ML-DFT (r2SCAN) predicts that amorphous As75Al12Ti7Ta6 oxide (remark: a learned potential made the glass) has a predicted energy gap including band tails of 3.3 eV. ML-DFT (r2SCAN) gives amorphous As45Al40La15 oxide (remark: a learned potential made the glass) a predicted energy gap including band tails of 3.7 eV. ML-r²SCAN+D3 gives amorphous As28Si7Se29S36 (remark: a learned potential made the glass) a predicted bandgap without tail states of 2.0 eV. ML-DFT (r2SCAN) gives non-crystalline Si0.96Y0.04O1.98 (remark: a learned potential made the glass) a predicted energy gap including band tails of 5.2 eV. ML-DFT (r2SCAN) gives non-crystalline GaLaOxNy (Ga:La = 79:21, O:N = 88:12) (remark: a learned potential made the glass) a predicted energy gap including band tails of 2.9 eV. ML-hybrid DFT (HSE06) gives non-crystalline Al0.82Si0.12La0.06O1.56 (remark: a learned potential made the glass) a predicted energy gap including band tails of 5.4 eV. ML-hybrid DFT (HSE06) gives non-crystalline SiMgOxNy (Si:Mg = 55:45, O:N = 90:10) (remark: a learned potential made the glass) a predicted energy gap including band tails of 4.6 eV. ML-hybrid DFT (HSE06) predicts that amorphous Ge30Si10Se60 (remark: a learned potential made the glass) has a predicted bandgap without tail states of 2.3 eV. ML-DFT (r2SCAN) gives amorphous Si81Al12La7 oxide (remark: a learned potential made the glass) a predicted energy gap including band tails of 4.5 eV. ML-hybrid DFT (HSE06) gives non-crystalline Ge0.12Sb0.05Se0.83 (remark: a learned potential made the glass) a predicted bandgap without tail states of 2.2 eV. ML-hybrid DFT (HSE06) gives amorphous Si83Y17 oxynitride with 27% N (remark: a learned potential made the glass) a predicted energy gap including band tails of 4.7 eV. ML-r²SCAN+D3 gives non-crystalline Ge0.4Te0.14S0.46 (remark: a learned potential made the glass) a predicted bandgap without tail states of 1.6 eV. ML-hybrid DFT (HSE06) gives non-crystalline As0.35Te0.14S0.51 (remark: a learned potential made the glass) a predicted bandgap without tail states of 2.2 eV. ML-hybrid DFT (HSE06) predicts that amorphous Ga65Sr30Mg5 oxynitride with 5% N (remark: a learned potential made the glass) has a predicted energy gap including band tails of 3.9 eV. ML-DFT (r2SCAN) gives amorphous Si64Y14Al13Ti9 oxynitride with 12% N (remark: a learned potential made the glass) a predicted energy gap including band tails of 2.8 eV. ML-hybrid DFT (HSE06) gives non-crystalline Ge0.13Te0.27S0.6 (remark: a learned potential made the glass) a predicted bandgap without tail states of 2.0 eV.